Predictions of a model fitted to DFT for possibly hypothetical materials

- FeNi₃Ti₂ScAs₄ in Pm: ML-r2SCAN shear modulus 70 GPa
- YCu₂ contact to CdTe(110): ML-r2SCAN interface energy -0.6 J/m²